Estimated by a model fitted to DFT

Crystal; Symmetry; System; Theory; Remark; Result
α-aluminium oxide; R-3c, no. 167; carbon atom occupying an aluminum lattice site complexed with an iron atom occupying an aluminum lattice site; ML-predicted HSE; shallow levels aren't counted; charge-state transition level (-/2-) referenced to the VBM 5.14 eV
alpha-quartz silicon dioxide; -; selenium atom occupying an oxygen lattice site complexed with a silicon vacancy defect; ML-estimated HSE; shallow levels aren't counted; acceptor ionization energy (0/-) 5.15 eV
monoclinic hafnium dioxide; -; silicon atom occupying an oxygen lattice site complexed with a zirconium atom occupying a hafnium lattice site; ML-HSE; shallow levels aren't counted; charge-state transition level (6+/4+) referenced to the VBM 2.04 eV
diamond cubic Si; Fd-3m; Pd on Si's site next to interstitial Si; ML-predicted HSE; shallow levels aren't counted; acceptor ionization energy (0/-) 0.96 eV
4H-silicon carbide; -; carbon on the silicon site complexed with the sodium interstitial; ML-HSE; shallow levels aren't counted; charge-state transition level (+/-) referenced to the VBM 2.97 eV
beta-gallia; C2/m, no. 12; silicon atom occupying an oxygen lattice site complexed with the hydrogen interstitial; ML-HSE; shallow levels aren't counted; charge-state transition level (+/-) referenced to the VBM 2.94 eV
HZO; Pc, no. 7; boron atom occupying a zirconium lattice site complexed with an antimony atom occupying a zirconium lattice site, alloy with ordered site occupancy; surrogate HSE; shallow levels aren't counted; charge-state transition level (3+/2+) referenced to the VBM 0.42 eV
bixbyite In2O3; Ia-3; O on In's site next to Si on O's site; ML-predicted HSE; shallow levels aren't counted; charge-state transition level (5+/3+) referenced to the VBM 1.53 eV